Estimates for ideal, clean interfaces

cubic TaN(100)/RbTbS2(10-14) junction by ML-r2SCAN+rVV10 (remark: this method failed a lab check: work of separation) -> work of separation W_sep 0.96 J/m2